{"formula": "trigonal ordered Rb0.5K0.5Se0.5S0.5", "sg": "P3m1", "xc": "ML-r2SCAN+rVV10", "average electron effective mass [m_e]": 0.4}
{"formula": "monoclinic NiSrBaO3", "sg": "C2/m", "xc": "ML-HSE06", "predicted band-gap energy [eV]": 2.9}
{"formula": "rhombohedral Ru3Cu4Cr3", "sg": "R3", "xc": "ML-r2SCAN", "incompressibility [GPa]": 174}
{"formula": "monoclinic Au4Y3Ge2", "sg": "C2/m", "xc": "ML-PBEsol", "incompressibility [GPa]": 104}
{"formula": "orthorhombic CdNa2Te2", "sg": "Ibam", "case": "point defect v(Te)^0, Te-rich", "xc": "ML-r2SCAN+rVV10", "E_f [eV]": 2.4}
{"formula": "Si0.03125Ge0.96875/AlAs on GaAs(110)", "xc": "ML-HSE06+SOC", "remark": "this method failed a lab check", "valence band lineup (Si0.03125Ge0.96875 measured from AlAs) [eV]": 1.3}
{"formula": "monoclinic W3Zn3O8", "sg": "C2", "xc": "ML-r2SCAN+U+rVV10", "incompressibility [GPa]": 165}
{"formula": "triclinic Nb2Fr3As3P4O24(112) surface", "sg": "P-1", "case": "from the bulk band edges", "xc": "ML-HSE06", "VBM depth below vacuum [eV]": 8.7}